crystal	symmetry	functional	remark	highest-frequency Γ mode without LO–TO splitting [cm^-1]
AcScP2O8	P-3m1	ML-DFT (r2SCAN)	without LO-TO splitting	1159
NbBi12O20	R-3m	ML-DFT (r2SCAN)	without LO-TO splitting	686
MgYLaO4	P212121	ML-DFT (r2SCAN)	without LO-TO splitting	655
AlCl3O12	Ia-3	ML-r2SCANh	without LO-TO splitting	1315
LaInGeSe2S2	P21/c	ML-r2SCAN+rVV10	without LO-TO splitting	362
Sr2Se3	C2/m	ML-r2SCAN+rVV10	without LO-TO splitting	199
AuSb2TeSe3	R-3m	ML-r2SCAN+rVV10	without LO-TO splitting	196
BaNbSbO6	P-31c	ML-DFT (r2SCAN)	without LO-TO splitting	704
Ta4Sr3S8O4	Pccn	ML-DFT (r2SCAN)	without LO-TO splitting	789
Be6Si4CO12	I-43m	ML-DFT (r2SCAN)	without LO-TO splitting	1042
HfCaTeO6	P-31c	ML-DFT (r2SCAN)	without LO-TO splitting	707
ordered RbGdTe0.5S1.5	P3m1	ML-r2SCAN+rVV10	without LO-TO splitting	272
CrMg9SbP7	P-1	ML-DFT (r2SCAN)	without LO-TO splitting	390
Al5RbSe8	P-42m	ML-r2SCAN+rVV10	without LO-TO splitting	445
ScHf2YSbS	I4/mmm	ML-r2SCAN+rVV10	without LO-TO splitting	351
W4Sr7O19	C2/m	ML-r2SCANh	without LO-TO splitting	913
SnFe2Ti2Mg3O10	P21/c	ML-r2SCAN+U	without LO-TO splitting	717
SrCu3Se2Te2	C2	ML-DFT (r2SCAN)	without LO-TO splitting	226
LiCPO4	Pc	ML-r2SCAN+U	without LO-TO splitting	1510
NaVTeO6	P-31c	ML-DFT (r2SCAN)	without LO-TO splitting	742
Ga4Na5P3O16	Fddd	ML-r2SCANh	without LO-TO splitting	1125
CoFe4Sb2Te2	Cm	ML-DFT (r2SCAN)	without LO-TO splitting	259
SrBO3H	P21/c	ML-r2SCAN+rVV10	without LO-TO splitting	3256
BiPbSe2Cl	Pnma	ML-DFT (r2SCAN)	without LO-TO splitting	203
Ga2CrO4	C2/c	ML-r2SCAN+U	without LO-TO splitting	725
CsFrH2F4	P21	ML-DFT (r2SCAN)	without LO-TO splitting	2123
Hf2Rb5F13	C2/m	ML-DFT (r2SCAN)	without LO-TO splitting	573
OsFr2O2F4	C2/m	ML-DFT (r2SCAN)	without LO-TO splitting	937
NiRb3H5	P4/mbm	ML-DFT (r2SCAN)	without LO-TO splitting	1869
Pd6SmNaS8	Pm-3	ML-DFT (r2SCAN)	without LO-TO splitting	382
FeGeTe3	R3	ML-r2SCAN+rVV10	without LO-TO splitting	246
Cd4AlBa5Te4P9	P-421m	ML-HSEsol	without LO-TO splitting	487